Surrogate-model predictions

ML-estimated r²SCAN+rVV10 gives ZrCoBi(110) grown on La2Zr2O7(110) an interface separation energy of 1.1 J/m^2.